- CaPd4As2 (space group Cmmm), (010) surface: ML-RPBE H adsorption energy (RPBE) 0.1 eV
- Cu$_{3}$Ir (space group No. 123), (117) surface plane: ML-RPBE N adsorption energy (RPBE) 0.3 eV
- Al$_{5}$Ti$_{3}$Ta$_{4}$C$_{2}$ (space group No. 2), (001) surface plane: ML-r2SCAN meta-GGA r²SCAN adsorption energy of CO -2.4 eV
- Hg$_{4}$Ti$_{3}$Zr (space group No. 156), (10$\bar{1}$0) surface plane: ML-r2SCAN meta-GGA r²SCAN adsorption energy of CO -2.6 eV
- Mg$_{3}$Al$_{2}$N$_{4}$ (space group No. 164), (01$\bar{1}$3) surface plane: an ML model of the study of adsorption in HSE06+D4 (starting from r²SCAN's structures) adsorption energy ΔE_Cl calculated with HSE06+D4 -1.9 eV
- Tc$_{2}$MoSi (space group No. 225), (100) surface plane: ML-RPBE DFT-RPBE CO adsorption energy -1.8 eV
- ONi$_{2}$In$_{3}$ (space group No. 65), (001) surface plane: ML-RPBE S adsorption energy (RPBE) -0.8 eV
- YNb2Co3Ir3 (space group F222), (010) surface: ML-RPBE O adsorption energy (RPBE) -1.5 eV
- Pt$_{2}$Ta (space group No. 71), (101) surface plane: ML-RPBE H adsorption energy (RPBE) -0.2 eV
- ORhP (space group No. 62), (210) surface plane: ML-RPBE DFT-RPBE OH adsorption energy -0.1 eV
- Hf$_{11}$N$_{12}$ (space group No. 166), (01$\bar{1}$8) surface plane: ML-RPBE H adsorption energy (RPBE) -0.5 eV
- Pd$_{4}$Co$_{5}$ (space group No. 139), (301) surface plane: ML-RPBE H adsorption energy (RPBE) -0.3 eV
- Zr$_{7}$Ba$_{8}$GeO$_{24}$ (space group No. 35), (100) surface plane: an ML model of the study of adsorption in HSE06+D4 (starting from r²SCAN's structures) adsorption energy ΔE_F calculated with HSE06+D4 0.3 eV
- MnFeIrGa (space group F-43m), (110) surface: ML-RPBE H adsorption energy (RPBE) -0.6 eV
- Ti$_{4}$As$_{3}$ (space group No. 63), (001) surface plane: an ML model of the study of adsorption in HSE06+D4 (starting from r²SCAN's structures) adsorption energy ΔE_H calculated with HSE06+D4 -1.2 eV
- Al$_{2}$CdSiAs$_{4}$ (space group No. 17), (011) surface plane: an ML model of the study of adsorption in HSE06 (starting from r²SCAN's structures) energy of hydrogen adsorption with the Heyd–Scuseria–Ernzerhof (HSE06) functional 0.0 eV